A fitted model's guesses for real and hypothetical materials

We ran ML-DFT-r2SCAN on Co<sub>3</sub>Ni<sub>3</sub>Pt<sub>8</sub> [C2/m, #12] and found that its intraband plasma frequency is 4.75 eV.
We ran ML-DFT-r2SCAN on CaAg<sub>4</sub>Au<sub>4</sub> [I4/mmm, #139] and found that its intraband plasma frequency is 6.24 eV.
When Sc<sub>3</sub>N<sub>3</sub>Ag<sub>8</sub> [Immm, #71] is calculated with ML-DFT-r2SCAN, the intraband plasma frequency is 3.45 eV.
We ran ML-DFT-r2SCAN on Sr<sub>3</sub>Al<sub>11</sub>Ag<sub>9</sub>Pd<sub>3</sub> [P4/nmm, #129] and found that its intraband plasma frequency is 4.83 eV.
We ran ML-DFT-r2SCAN on Y<sub>12</sub>Co<sub>5</sub>Te [Immm, #71] and found that its intraband plasma frequency is 1.31 eV.
When Mg<sub>3</sub>Ag<sub>6</sub>Ru<sub>6</sub>O<sub>14</sub> [Amm2, #38] is calculated with ML-DFT-r2SCAN, the intraband plasma frequency is 1.62 eV.
When Y2Co2Sn [P4/mbm] is calculated with ML-DFT-r2SCAN, the intraband plasma frequency is 2.54 eV.
When H<sub>5</sub>Ga<sub>4</sub>Ru [P4/mmm, #123] is calculated with ML-DFT-r2SCAN, the intraband plasma frequency is 5.91 eV.
When Zr14MnSb6As3P6 [P1] is calculated with ML-DFT-r2SCAN, the intraband plasma frequency is 1.99 eV.
We ran ML-DFT-r2SCAN on Ti<sub>3</sub>ZrC<sub>2</sub>As<sub>2</sub> [P3m1, #156] and found that its intraband plasma frequency is 3.80 eV.
We ran ML-DFT-r2SCAN on Sc<sub>2</sub>Sb<sub>7</sub> [P-3m1, #164] and found that its intraband plasma frequency is 3.58 eV.
We ran ML-DFT-r2SCAN on Mn<sub>2</sub>Pd<sub>2</sub>Au<sub>3</sub> [C2/m, #12] and found that its intraband plasma frequency is 4.46 eV.
When Ba<sub>2</sub>VNiAg<sub>2</sub>P<sub>2</sub> [P4/nmm, #129] is calculated with ML-DFT-r2SCAN, the intraband plasma frequency is 2.67 eV.
When Zr<sub>2</sub>Sc<sub>6</sub>Ti<sub>3</sub>GeN<sub>10</sub> [P321, #150] is calculated with ML-DFT-r2SCAN, the intraband plasma frequency is 3.23 eV.
We ran ML-DFT-r2SCAN on ThNi<sub>2</sub>Si<sub>2</sub> [I4/mmm, #139] and found that its intraband plasma frequency is 4.82 eV.
We ran ML-r2SCAN+rVV10 on Zr<sub>2</sub>Ir<sub>2</sub>Te [P4/mbm, #127] and found that its intraband plasma frequency is 3.23 eV.